# Approximate values from a learned model for real and hypothetical materials

compound  symmetry  system  theory  remark  result
a-IGZO (In:Ga:Zn = 39:37:24)  -  -  ML-r2SCAN+rVV10  a learned potential made the glass  density 6.02 g/cm³
Ag7CuGe4Se4S8  P1  -  ML-DFT-r2SCAN  -  electronic permittivity by r2SCAN 8.1
AgZn₂  C2/m, no. 12  (110)-oriented surface  ML-DFT-r2SCAN  -  work function 4.36 eV
BiGaO3/Ba0.5Pb0.5SnO3 on KTa0.5Sb0.5O3(001)  -  -  an ML model of a dielectric-dependent hybrid + spin-orbit coupling  this method failed a lab check  hole barrier from the first layer into the second 0.77 eV